Wherever a method is named below, the value is a machine-learned estimate of what it would give, not a calculation or measurement. Some random noise has been added.

The interfacial segregation energy (energy at the preferred interface site, taking the semiconductor interior as zero) for substitutional arsenic on the Ge site at the junction of Hf5Si3 (Mn5Si3 type) and Ge (111) (remark: an idealized interface), according to ML-r²SCAN, is -1.39 eV.
The predicted interfacial segregation energy for the copper interstitial at the interface of Si (110) with an overlayer of Pb (fcc) (remark: an idealized interface), using ML-r²SCAN, is -1.23 eV.
For the Pd_i defect in the interfacial region of YCu2/Si (111) (remark: an idealized interface), ML-r²SCAN gives the segregation energy (final minus initial energy as the dopant leaves the semiconductor interior for the best interface site) as -1.6 eV.
Result for one zinc atom in an interstitial position at the interface that Si (110) forms with TaIr3 (remark: an idealized interface), ML-r²SCAN level, segregation energy (final minus initial energy as the dopant leaves the semiconductor interior for the best interface site): about -2.2 eV.
